TaMgGeSb glass (atomic ratio Ta:Mg:Ge:Sb = 45:7:28:20)
functional: ML-r2SCAN+rVV10
remark: a learned potential made the glass
formation energy E_f: -0.01 eV/atom

Pt3W on an a-Al2O3 substrate, with 4.5 O/nm² at the interface
functional: ML-r2SCAN
remark: a learned potential made the glass; this method failed a lab check
Φm,eff: 5.69 eV

film of hexagonal La10Si8O3(10-10) on cubic BaO(100)
functional: ML-r2SCAN+rVV10
remark: this method failed a lab check
work per unit area to separate the interface into two free surfaces: 1.02 J/m^2

(312) ordered TiSn0.25Si1.75 surface (I2_12_12_1)
functional: ML-BEEF-vdW, on RPBE's structures
ΔE_CO* (BEEF-vdW): -1.42 eV